Estimates for ideal, clean interfaces

At the ML-estimated r²SCAN+rVV10 level, a titanium aluminide (101) coating on titanium nitride (001) (rock salt type) (remark: this method has passed no lab check, and failed one on pairs that react) shows an interfacial cleavage energy of 2.05 J m⁻².